Estimated by a model fitted to DFT

We ran ML-predicted r2SCAN+rVV10 on trigonal SiTe$_{2}$(10-10) grown on TiO$_{2}$(101) (I4$_{1}$/amd) (remark: this method failed a lab check: work of separation) and found that its work of separation is 0.23 J m-2.